Estimated by a model fitted to DFT

| Crystal | Case | Theory | Remark | Location of ε(-2/-3) above the valence band edge [eV] |
|---|---|---|---|---|
| ferroelectric orthorhombic HfO2 | Nb occupying one Hf site paired with one Lu atom in place of a host Hf atom at nearest-neighbour distance | estimated HSE06 | shallow levels aren't counted | 5.71 |